| Crystal | Space group | System | Method | IP [eV] |
|---|---|---|---|---|
| Na3PO4 (010) surface | Pmn21 | - | ML-r2SCAN+rVV10 | 4.80 |
| BeSr3O4 (beryllium strontium oxide) | Pmn21 | (011) face | ML-r²SCAN | 3.49 |
| Mg4Ta2O9 (magnesium tantalum oxide) | P-3c1 | (10-10) face | ML-r2SCAN+rVV10 | 6.28 |
| Ga10Mg2Sr3Te8S12 (010) surface | P21/m | - | ML-r²SCAN | 5.53 |
| H15C20N12F5 (100) surface | P-1 | - | ML-r2SCAN+rVV10 | 6.45 |
| W8Cd3Tl2HfSe19 (001) surface | Pm | - | ML-r2SCAN+rVV10 | 4.44 |
| Al31NbO48 (aluminum niobium oxide) | R3 | (4-3-11) face | ML-r²SCAN | 3.73 |
| Ag4PbP10 (silver lead phosphide) | R3m | (11-20) face | ML-PBEsol | 4.92 |
| Ca2Ge (calcium germanide) | Fm-3m | (111) face | ML-r²SCAN | 2.79 |
| ZnRbAsH2O5 (20-1) surface | C2/m | - | ML-r2SCAN+rVV10 | 6.12 |
| Li2PbO3 | P42/m | (112) surface | ML-r²SCAN | 6.18 |
| Al16Si8Se7S (100) surface | I-4 | - | ML-r2SCAN+rVV10 | 5.01 |
| RbCaAs (rubidium calcium arsenide) | P4/nmm | (112) face | ML-r2SCAN+rVV10 | 2.76 |
| SrHgO2 (strontium mercury oxide) | R-3m | (01-12) face | ML-r²SCAN | 5.05 |
| Ge2SI2 (0001) surface | R-3m | - | ML-r2SCAN+rVV10 | 5.42 |
| MgIn2SnN4 | Pmn21 | (110) surface | ML-r2SCAN+rVV10 | 5.30 |
| Na8O11 (sodium oxide) | P-1 | (-131) face | ML-r²SCAN | 3.41 |
| As2O5 (001) surface | Pnma | - | ML-r²SCAN | 9.24 |
| Cd4Mg11I2O22 (0001) surface | R-3 | - | ML-r²SCAN | 6.18 |
| ZnZrN2 (zinc zirconium nitride) | Pna21 | (110) face | ML-r2SCAN+rVV10 | 4.33 |
| Hg2Zn2TeS3 | C2 | (101) surface | ML-r2SCAN+rVV10 | 5.83 |
| TlMgSbTe3 | Cmc21 | (010) surface | ML-r2SCAN+rVV10 | 4.37 |
| Ra6Zn7F26 | Immm | (123) surface | ML-r2SCAN+rVV10 | 7.24 |
| Na9La4SbS12 | R-3 | (0001) surface | ML-r²SCAN | 3.61 |